Properties predicted by machine learning for materials that may not exist (not first-principles results):

formula  functional  remark  static dielectric constant
amorphous As42Ti16Te42  ML-DFT-r2SCAN  a learned potential made the glass  23.3
(Ta2O5)0.887(ZrO2)0.113 glass  ML-DFT-r2SCAN  a learned potential made the glass  19.6
amorphous Zn50La30Hf20 oxide  ML-DFT-r2SCAN  a learned potential made the glass  19.1
amorphous B47S43P10 oxide  ML-DFT-r2SCAN  a learned potential made the glass  4.71
(SnO2)0.897(ZnO)0.072(In2O3)0.031 glass  ML-DFT-r2SCAN  a learned potential made the glass  14.8
In12Te51S37 glass  ML-DFT-r2SCAN  a learned potential made the glass  26.7
(In2O3)0.309(SnO2)0.302(Al2O3)0.129(ZnO)0.259 glass  ML-DFT-r2SCAN  a learned potential made the glass  14.3
(Ga2O3)0.653(SrO)0.347 glass  ML-DFT-r2SCAN  a learned potential made the glass  11.3
(In2O3)0.409(SnO2)0.485(Al2O3)0.106 glass  ML-DFT-r2SCAN  a learned potential made the glass  14.8
(P2O5)0.399(WO3)0.601 glass  ML-DFT-r2SCAN  a learned potential made the glass  8.1
amorphous Si39P39Ba22 oxynitride with 68% N  ML-DFT-r2SCAN  a learned potential made the glass  9.7
(In2O3)0.577(Al2O3)0.18(SnO2)0.198(Ga2O3)0.045 glass  ML-DFT-r2SCAN  a learned potential made the glass  14.5
amorphous Si42Al40Ge18 oxide  ML-DFT-r2SCAN  a learned potential made the glass  5.65
amorphous Si49B27Y16Al8 oxynitride with 67% N  ML-DFT-r2SCAN  a learned potential made the glass  9.4
amorphous Ta82Mg11Cu7 oxide  ML-DFT-r2SCAN  a learned potential made the glass  18.3
amorphous Ta61Al24Pb15 oxide  ML-DFT-r2SCAN  a learned potential made the glass  15.8
amorphous Ge46Zn30Si24 oxide  ML-DFT-r2SCAN  a learned potential made the glass  7.47
Si0.77Mg0.14Ca0.05P0.04O1.264N0.377 glass  ML-DFT-r2SCAN  a learned potential made the glass  6.21
La48P4Te48 glass  ML-DFT-r2SCAN  a learned potential made the glass  22.8
amorphous Si62Al30B8 oxynitride with 8% N  ML-DFT-r2SCAN  a learned potential made the glass  5.00
(SiO2)0.773(P2O5)0.172(Al2O3)0.055 glass  ML-DFT-r2SCAN  a learned potential made the glass  4.11
(SiO2)0.486(MgO)0.384(Al2O3)0.13 glass  ML-DFT-r2SCAN  a learned potential made the glass  6.84
Ti0.71Al0.29O0.742N0.742 glass  ML-DFT-r2SCAN  a learned potential made the glass  27.1
Al0.6La0.26Si0.14O0.628N0.628 glass  ML-DFT-r2SCAN  a learned potential made the glass  14.6
Ti0.5Al0.36B0.14O1.026N0.483 glass  ML-DFT-r2SCAN  a learned potential made the glass  18.2
amorphous Hf51Al25Si24 oxide  ML-DFT-r2SCAN  a learned potential made the glass  11.9
amorphous In70Hf23Co7 oxide  ML-DFT-r2SCAN  a learned potential made the glass  17.2
amorphous Hf40Al36Si24 oxide  ML-DFT-r2SCAN  a learned potential made the glass  10.8
(BaO)0.817(Ta2O5)0.183 glass  ML-DFT-r2SCAN  a learned potential made the glass  15.0
amorphous Te65Fe18Ge17 oxide  ML-DFT-r2SCAN  a learned potential made the glass  17.3
Hf0.55Mg0.22Y0.23O1.09N0.383 glass  ML-DFT-r2SCAN  a learned potential made the glass  19.8
(Nb2O5)0.471(HfO2)0.353(ZrO2)0.176 glass  ML-DFT-r2SCAN  a learned potential made the glass  21.4